Predictions of a model fitted to DFT for real and hypothetical materials.

[ML-r2SCAN] Ag3K4Se2 [P-3m1, no. 164], v_Se (q = 0), Se-rich: E_form = 3.7 eV
[ML-r2SCAN] Al2Te3 [R3, no. 146], v_Al (q = 0), Al-rich: E_form = 2.5 eV
[ML-r2SCAN] PuPdCaN6 [P-31c, no. 163], v_Pu (q = 0), Pu-rich: E_form = 7.4 eV
[ML-r2SCAN] SnGa2ZnN4 [I-42m, no. 121], v_N (q = 0), N-rich: E_form = 1.9 eV